Within ML-r2SCAN meta-GGA, ordered Zr0.5Ti0.5Sc4Sn5 [P-4m2, tetragonal] is found to have an imaginary dielectric function ε_2 (interband only) at 0.5 eV of 53.
B6Cr2Ho [Immm, orthorhombic] was studied in ML-r2SCAN meta-GGA, where its imaginary dielectric function ε_2 (interband only) at 0.5 eV equals 56.
Al2Au8Ca [C2/m, monoclinic] was studied in ML-r2SCAN meta-GGA, where its imaginary dielectric function ε_2 (interband only) at 0.5 eV equals 81.
Ag6Ga10La4Zn [C2/m, monoclinic] was studied in ML-r2SCAN meta-GGA, where its imaginary dielectric function ε_2 (interband only) at 0.5 eV equals 79.
Within ML-r2SCAN meta-GGA, OPb8Si3Te4 [P-6, hexagonal] is found to have an imaginary dielectric function ε_2 (interband only) at 0.5 eV of 6.
IrMg2PtSr [P4/nmm, tetragonal] was studied in ML-r2SCAN meta-GGA, where its imaginary dielectric function ε_2 (interband only) at 0.5 eV equals 35.
Within ML-r2SCAN meta-GGA, CuRu6Zn5 [Immm, orthorhombic] is found to have an imaginary dielectric function ε_2 (interband only) at 0.5 eV of 101.
Ni2Si3Y [Fmmm, orthorhombic] was studied in ML-r2SCAN meta-GGA, where its imaginary dielectric function ε_2 (interband only) at 0.5 eV equals 51.
Within ML-r2SCAN meta-GGA, Al2Ga9Zr3 [Amm2, orthorhombic] is found to have an imaginary dielectric function ε_2 (interband only) at 0.5 eV of 57.
Within ML-r2SCAN meta-GGA, Hf2In2Cu11Ag3Au3 [Cm] is found to have an imaginary dielectric function ε_2 (interband only) at 0.5 eV of 95.
Ga6Sr2Zn9 [P6/mmm, hexagonal] was studied in ML-r2SCAN meta-GGA, where its imaginary dielectric function ε_2 (interband only) at 0.5 eV equals 128.
Within ML-r2SCAN meta-GGA, Ga4Nb2Ti [I23, cubic] is found to have an imaginary dielectric function ε_2 (interband only) at 0.5 eV of 62.